# ML estimates for possibly hypothetical materials (not first-principles results)

ML-r2SCAN+rVV10 gives the (212) surface of BaCdO2 (Pnma, no. 62) an E_vac − E_VBM of 4.07 eV.